Estimated by a model fitted to DFT

compound  symmetry  system  method  result
antiferrodistortive SrTiO3  -  Ge-on-Ti substitution directly beside one As atom in place of a host Sr atom  ML-predicted HSE06  charge-neutral pair binding energy -0.04 eV
α-Al2O3  -  first-neighbour pair formed by interstitial C and Co at an interstitial site  ML-estimated HSE06  binding energy for C_i(+4) + Co_i(+2) → C_i–Co_i(+6) -2.33 eV
α-quartz SiO2  -  interstitial Na atom with As occupying one Si site as its nearest neighbour  estimated HSE06  binding energy of the pair in charge state +2 -1.27 eV
diamond-cubic Ge  Fd-3m  Mn at an interstitial site and a single Sb atom replacing Ge side by side  ML-HSE06  energy lowering upon pairing, Sb_Ge(+1) + Mn_i(+1) → Sb_Ge–Mn_i(+2) -0.14 eV
HfZrO4  Pc  substitutional gallium on the oxygen sublattice paired with potassium at a zirconium site, an ordered alloy  estimated HSE06  stabilization energy of the pair in Ga_O(+1) + K_Zr(-3) → Ga_O–K_Zr(-2) 1.62 eV
rutile TiO2  P42/mnm  Lu occupying one Ti site and Si on the Ti sublattice side by side  ML-HSE06  binding energy (positive if they attract) (Lu_Ti(-1) + Si_Ti(0) → Lu_Ti–Si_Ti(-1)) 0.1 eV
4H-SiC  P63mc  Cl on Si's site next to S on C's site  estimated HSE06  charge-conserving binding energy for Cl_Si(+1) + S_C(+2) → Cl_Si–S_C(+3) 0.2 eV
zinc-blende GaAs  -  C substituting for Ga paired with Li at a Ga site  ML-predicted HSE06  energy lowering upon pairing, C_Ga(+1) + Li_Ga(-1) → C_Ga–Li_Ga(0) 0.76 eV
C  Fd-3m  Be_i-K_i pair  surrogate HSE06  E_B (neutral) 0.91 eV
diamond cubic Si  Fd-3m  interstitial Na and the Si vacancy side by side  estimated HSE06  complex binding energy, v_Si(0) + Na_i(+1) → v_Si–Na_i(+1) 0.53 eV
monoclinic ZrO2  -  Sn substituting for Zr paired with interstitial Cr  ML-HSE06  defect-pair binding energy for Sn_Zr(0) + Cr_i(+1) → Sn_Zr–Cr_i(+1) 0.3 eV
hexagonal BN  -  Be substituting for B next to a Re atom occupying a B site  estimated HSE06  reaction energy gain for Be_B(-1) + Re_B(0) → Be_B–Re_B(-1) 0.5 eV
monoclinic HfO2  P21/c  K atom at an interstitial site beside In substituting for Hf  ML-predicted HSE06  pair binding energy (In_Hf(-1) + K_i(+1) → In_Hf–K_i(0)) 0.54 eV
InGaZnO4  P2/m  Fe_In-Sn_Ga complex, an ordered alloy  ML-HSE06  energy gain upon Fe_In(+1) + Sn_Ga(+1) → Fe_In–Sn_Ga(+2) -0.24 eV
zinc-blende SiGe  -  B atom occupying a Ge site paired with a Mg atom occupying a Si site, an ordered alloy  ML-predicted HSE06  binding energy (positive if they attract) (between neutral defects) 0.47 eV
fluorite CaF2  -  first-neighbour pair formed by one Al atom in place of a host Ca atom and the Ca monovacancy  ML-estimated HSE06  energy released by the reaction Al_Ca(-1) + v_Ca(-2) → Al_Ca–v_Ca(-3) -0.32 eV